Machine-learning estimates, not calculations

* calcium(001)/molybdenum monocarbide (10$\bar{1}$0): ML-estimated r²SCAN+rVV10 (remark: this method has passed no lab check, and failed one on pairs that react) interfacial work of separation 2.77 J/m^2